However they are worded, all statements below give machine-learned estimates of the named method's results, not calculations or measurements. Some random noise has been added.

In the surrogate HSE06 description of the dopant-decorated vacancy Te3MgV in silicon (remark: all defects neutral), the total binding energy is 10.4 eV.
The predicted neutral-pair binding energy for the nearest-neighbour pair of Re on the Si sublattice and one Zn atom in place of a host Si atom in SiGe, ordered as zinc blende (the real alloy is random), using surrogate HSE06, is 0.28 eV.
Result for a vacancy whose nearest neighbours include one Sb and one Mg in Ge (Fd-3m), surrogate HSE06 level, total complex binding energy (summed formation energies of the neutral constituents minus that of the neutral cluster): about 3.3 eV.
In the case of one Cr atom in an interstitial position trapped by a vacancy whose nearest neighbours include two N in Ge, the trapping energy (energy released when the neutral cluster binds one more neutral interstitial) from surrogate HSE06 is 3.6 eV.
Method: surrogate HSE06; property: pairwise binding energy; structure: Nb on the Ge sublattice with vanadium on a host lattice site as its nearest neighbour in germanium (remark: all defects neutral); value: 1.07 eV.
With exchange and correlation described by surrogate HSE06, the total complex binding energy (summed formation energies of the neutral constituents minus that of the neutral cluster) for a single Ge2SnV defect in Si (Fd-3m) is 2.5 eV.
For a system consisting of a monovacancy with four P substituted in its first shell in germanium with an extra O atom between lattice sites attached (remark: all defects neutral), the surrogate HSE06 interstitial-to-cluster binding energy is 1.1 eV.
Q: What is the surrogate HSE06 pairing energy (isolated neutral defects minus neutral pair, positive if bound) for Cd on the Ge sublattice adjacent to an extra Ru atom between lattice sites in SiGe, ordered as zinc blende (the real alloy is random)? A: about 1.9 eV.
If surrogate HSE06 is used for the Zn interstitial next to the In-on-Ge substitution in Ge, the resulting pairing energy (isolated neutral defects minus neutral pair, positive if bound) is 1.3 eV.
